ML estimates for materials that may not exist (not simulated directly)

P6/mmm MgB2(10-10) on Pnma CaSnO3(010) was studied in ML-r2SCAN+rVV10 (remark: this method failed a lab check), where its work of interfacial separation equals 3.1 J m⁻².
F-43m BeSe(100) on F-43m InAs(110) was studied in ML-r2SCAN+rVV10 (remark: this method failed a lab check), where its work of interfacial separation equals 0.6 J m⁻².
Within ML-r2SCAN+rVV10, a C2/c niobium pentoxide (111)/C2/c lutetium niobate (010) junction (remark: this method failed a lab check) is found to have a work of interfacial separation of 0.9 J m⁻².
a Pm-3m YMg(100)/F-43m gallium arsenide (110) junction was studied in ML-r2SCAN+rVV10 (remark: this method failed a lab check), where its work of interfacial separation equals 2.5 J m⁻².
Within ML-r2SCAN+rVV10, a Cmcm titanium disilicide (010)/Pnma yttrium fluoride (010) junction (remark: this method failed a lab check) is found to have a work of interfacial separation of 0.8 J m⁻².
a Pm-3m thorium monotelluride (110)/P-3m1 hafnium disulfide (0001) junction was studied in ML-r2SCAN+rVV10 (remark: this method failed a lab check), where its work of interfacial separation equals 1.2 J m⁻².
Within ML-r2SCAN+rVV10, a P4/mmm iron palladium (001)/Fm-3m titanium carbide (100) junction, fit 2 (remark: this method failed a lab check) is found to have a work of interfacial separation of 3.4 J m⁻².
Within ML-r2SCAN+rVV10, a P4<sub>2</sub>/mnm magnesium fluoride (110)/R-3m potassium lanthanum sulfide (0001) junction, fit 3 (remark: this method failed a lab check) is found to have a work of interfacial separation of 0.2 J m⁻².
a Fm-3m titanium nitride (100)/Ia-3 holmium oxide (110) junction was studied in ML-r2SCAN+rVV10 (remark: this method failed a lab check), where its work of interfacial separation equals 1.2 J m⁻².
Within ML-r2SCAN+rVV10, a Fddd titanium digermanide (010)/P6<sub>3</sub>/mmc molybdenum ditelluride (0001) junction (remark: this method failed a lab check) is found to have a work of interfacial separation of 0.4 J m⁻².
Within ML-r2SCAN+rVV10, an I222 Ag<sub>2</sub>BaSnS<sub>4</sub>(100)/P4/nmm bismuth oxyfluoride (001) junction (remark: this method failed a lab check) is found to have a work of interfacial separation of 0.3 J m⁻².
a Fdd2 Ba<sub>3</sub>P<sub>4</sub>(010)/P4mm barium titanate (100) junction was studied in ML-r2SCAN+rVV10 (remark: this method failed a lab check), where its work of interfacial separation equals 1.1 J m⁻².
an I4/mmm Ba<sub>4</sub>As<sub>2</sub>O(001)/Pnma scandium aluminate (100) junction, fit 2 was studied in ML-r2SCAN+rVV10 (remark: this method failed a lab check), where its work of interfacial separation equals 0.9 J m⁻².
Within ML-r2SCAN+rVV10, Pmmn Ag3Sn(100) on P-31m BaSb2O6(11-20) (remark: this method failed a lab check) is found to have a work of interfacial separation of 1.2 J m⁻².
Within ML-r2SCAN+rVV10, a Pnma calcium zirconate (010)/Fm-3m magnesium oxide (100) junction (remark: this method failed a lab check) is found to have a work of interfacial separation of 2.1 J m⁻².
P63/mcm Zr5Si3(10-10) on P63/mmc Zr(10-10) was studied in ML-r2SCAN+rVV10 (remark: this method failed a lab check), where its work of interfacial separation equals 3.9 J m⁻².
Within ML-r2SCAN+rVV10, a Fm-3m titanium nitride (100)/Im-3m iron(111) junction (remark: this method failed a lab check) is found to have a work of interfacial separation of 3.0 J m⁻².
Fm-3m Cu(111) on Fm-3m Cu(110), fit 4 was studied in ML-r2SCAN+rVV10 (remark: this method failed a lab check), where its work of interfacial separation equals 3.3 J m⁻².
a C2/c niobium pentoxide (111)/P6/mmm SrPd<sub>5</sub>(0001) junction was studied in ML-r2SCAN+rVV10 (remark: this method failed a lab check), where its work of interfacial separation equals 1.5 J m⁻².
a Fm-3m silver chloride (100)/Fm-3m hafnium dodecaboride (100) junction was studied in ML-r2SCAN+rVV10 (remark: this method failed a lab check), where its work of interfacial separation equals 1.4 J m⁻².
a P6<sub>3</sub>/mmc carbon(0001)/Pbca zinc monoantimonide (100) junction was studied in ML-r2SCAN+rVV10 (remark: this method failed a lab check), where its work of interfacial separation equals 0.2 J m⁻².
Within ML-r2SCAN+rVV10, I4/mmm NbPd3(001) on Ibam Ba2ZnAs2(010) (remark: this method failed a lab check) is found to have a work of interfacial separation of 1.6 J m⁻².
Within ML-r2SCAN+rVV10, Fm-3m Ag(111) on P21/m ZrS3(001) (remark: this method failed a lab check) is found to have a work of interfacial separation of 0.8 J m⁻².
R-3c AlF3(10-14) on R-3m BaNiF6(10-10) was studied in ML-r2SCAN+rVV10 (remark: this method failed a lab check), where its work of interfacial separation equals 0.8 J m⁻².
a P6<sub>3</sub>/mmc molybdenum diselenide (0001)/Fm-3m magnesium sulfide (100) junction was studied in ML-r2SCAN+rVV10 (remark: this method failed a lab check), where its work of interfacial separation equals 0.3 J m⁻².
a P6/mmm BaAg<sub>5</sub>(0001)/P6<sub>3</sub>/mmc holmium(0001) junction was studied in ML-r2SCAN+rVV10 (remark: this method failed a lab check), where its work of interfacial separation equals 2.4 J m⁻².
F-43m AlAs(110) on F-43m SiC(110) was studied in ML-r2SCAN+rVV10 (remark: this method failed a lab check), where its work of interfacial separation equals 2.1 J m⁻².
Within ML-r2SCAN+rVV10, R-3m NaLuS2(0001) on F-43m InSb(111)A (remark: this method failed a lab check) is found to have a work of interfacial separation of 0.5 J m⁻².
a Fm-3m scandium monosulfide (100)/C2/m titanium monoxide (20-1) junction was studied in ML-r2SCAN+rVV10 (remark: this method failed a lab check), where its work of interfacial separation equals 1.3 J m⁻².
Within ML-r2SCAN+rVV10, a Pa-3 ruthenium ditelluride (100)/C2/m gallium oxide (100) junction (remark: this method failed a lab check) is found to have a work of interfacial separation of 0.4 J m⁻².
Within ML-r2SCAN+rVV10, a P-4m2 InGaAs<sub>2</sub>(100) [zincblende (110)]/Fm-3m cesium fluoride (110) junction (remark: this method failed a lab check) is found to have a work of interfacial separation of 0.6 J m⁻².
P-3m1 MgCl2(0001) on Fm-3m LaTe(100) was studied in ML-r2SCAN+rVV10 (remark: this method failed a lab check), where its work of interfacial separation equals 0.3 J m⁻².